Rough figures, taken from calculations and perturbed at random

beta-Ga2O3 (space group C2/m, monoclinic), tin–titanium defect pair (Sn(Ga)–Ti(Ga)) by approximate hybrid DFT (HSE06) -> E_bind for (Sn(Ga)–Ti(Ga))^{••} formed from Sn(Ga)^{•} + Ti(Ga)^{•} (positive if bound) -0.31 eV
rock-salt MgO, titanium–vacancy defect pair (Ti(Mg)–V(O)) by approximate hybrid DFT (HSE06) (remark: Ti_Mg–v_O(+4) may not be converged) -> E_bind for EF at the VBM (positive if bound) -1.95 eV
diamond cubic Si (space group Fd-3m, cubic), aluminum–carbon defect pair (Al(Si)–C(Si)) by approximate hybrid DFT (HSE06) -> E_bind for (Al(Si)–C(Si))′ formed from Al(Si)′ + C(Si)^{×} (positive if bound) 0.57 eV
InGaZnO4 (space group P2/m, monoclinic), gallium–vacancy defect pair (Ga(Zn)–V(In)), an ordered alloy by approximate hybrid DFT (HSE06) (remark: Ga_Zn–v_In(0) can rearrange into a lower defect; Ga_Zn–v_In can rearrange into a lower defect; the host may rearrange around v_In(0)) -> E_bind for neutral defects (positive if bound) 2.63 eV